Crystal & Space group & Theory & Result \\
\hline
LiMn$_3$Br$_8$ & P3m1 & ML-r²SCAN+U+rVV10 & magnetic energy difference ΔE = E$_{other}$ − E$_{FM}$ (lowest-energy other order) 5 meV per magnetic atom \\
Cs2S2 & P-62m & ML-r²SCAN+rVV10 and r²SCAN & wavenumber of the most intense infrared band 162 cm⁻¹ \\
RhI$_4$Al$_5$ & P4/mmm & ML-r2SCAN & elastic modulus c$_{33}$ 34 GPa \\
NbTa$_2$Rb$_2$KO$_9$ & P-1 & ML-r2SCAN & F$_{vib}$(298 K) 20 meV/atom \\
BaSrZr$_2$O$_6$ & R3 & ML-r2SCAN & electron effective mass m$_n$* (density of states) 1.8 m₀ \\
Eu$_6$CuSc & P$\bar{3}$ & ML-r2SCAN & ε′(633 nm) -4 \\
ErAu3Al7 & R-3c & ML-r2SCAN & reflectance (λ = 550 nm) 58 % \\
ZrZnMo7O24 & Pm-3m & ML-r2SCAN & bulk modulus divided by modulus of rigidity 2.4 \\
AgMgGaSe$_3$ & Cm & ML-r²SCAN+rVV10 and r²SCAN & integrated IR intensity (strongest peak) 269 km/mol \\
CsKPuCl$_6$ & P$\bar{3}$1c & ML-r²SCAN+rVV10 shifted to the HSE06 gap & lowest photon energy with direct absorption coefficient α$_{dir}$ ≥ 1 μm⁻¹ 3.1 eV \\
Y$_4$GaGe$_{16}$Pd & P3 & ML-r2SCAN & lowest bare plasma energy over all polarisations 1.6 eV \\
Cs2PtCl4F2 & I4/mmm & ML-r²SCAN+rVV10 shifted to the HSE06 gap & long-wavelength birefringence 0.15 \\